ML estimates for real and hypothetical materials (not first-principles results).

ML-r2SCAN predicts that Al1 F6 Rb1 Sr1 (P312) has an electron effective mass m_e* along the c direction of 0.6 m_e. ML-r²SCAN+rVV10 predicts that C4H6Cl2N2KV (P-1) has a splitting between the top valence band and the next same-spin band of 0.01 eV. ML-r2SCAN gives Am2 Mn1 N3 (Immm) a v_m of 3.1 km s⁻¹. ML-r²SCAN + spin-orbit coupling gives As1 K1 S2 Se1 (Immm) a SOC-corrected r2SCAN band gap of 1.2 eV. ML-r2SCAN gives Ag1 Cl3 H4 N1 (R3m) a Fermi velocity v_F (rms) of 4.8 ×10⁵ m/s. ML-r2SCAN gives AlNi2Se3 (P-3m1) a DOS at E_F with SOC of 0.24 per eV per atom. ML-r²SCAN+rVV10 gives In1 La3 Sb1 (Fmmm) a formation energy per atom including spin-orbit coupling of -0.9 eV/atom. ML-r2SCAN predicts that Cu1 Fe1 Ga7 Ge4 Sr1 (P-4m2) has a Debye temperature θ_D of 296 K. ML-r2SCAN predicts that Cs2 F7 Sn2 (P4/mnc) has an in-plane electron effective mass m*_ab of 1.5 m_e. ML-r2SCAN predicts that Al3 Ni1 Zr1 (Immm) has an absolute value of the spin polarization at E_F of 3 %. ML-r2SCAN gives As4 Hf1 Zr3 (P3m1) a R at the reflectance dip of 37 %. ML-r²SCAN+U predicts that AgBa2F9 (C2/c) has an estimated direct-gap volume deformation potential a_V of 0.9 eV. ML-r²SCAN+U+rVV10 gives Co1 F24 Mn1 Ta4 (Pmc2_1) an estimated direct-gap volume deformation potential a_V of 1.8 eV. ML-r2SCAN gives O6 Ru1 Zr2 (P4_2/mnm) a lowest energy among non-FM spin configurations, referenced to FM of -14 meV per magnetic atom. ML-r²SCAN0, of the electrons alone, at long wavelengths predicts that Ge19Sb4S4 (P-43n) has a birefringence δ of 0.01. ML-r2SCAN predicts that O1 Se1 Th1 (P4/nmm) has an elastic anisotropy (universal index) of 0.17. ML-r2SCAN gives Fe3AlSn (C2/m) a ħω_p (intraband, unscreened) of 3.5 eV. ML-r²SCAN+U and HSE06 gives Lu2 O7 Ti2 (Fd-3m) a highest LO frequency of the IR-active modes of 770 1/cm. ML-r2SCAN predicts that Nd2 O7 Po2 (Fd-3m) (remark: 4f levels left out) has an estimated smallest direct band-gap energy E_g,dir of 2.4 eV. ML-r2SCAN gives Cr1 In3 O6 (R-3) a spontaneous magnetization of 0.00 T. ML-r2SCAN gives Ga5AsSe3S3 (Pmn21) a bulk modulus B of 38 GPa. ML-r²SCAN+rVV10 predicts that Ge2 Nb1 Se4 Ta2 (P3m1) has a D_calc of 8.0 g/cm^3. ML-r2SCAN gives As2 Be4 P2 Sn1 (C2) (T/K = 300) a heat capacity at constant volume (C_v) of 1.9 MJ/(m³ K). ML-r²SCAN+rVV10 shifted to the HSE06 gap predicts that Ge2 Se6 Sr1 (Cmc2_1) has an Abbe number of 7.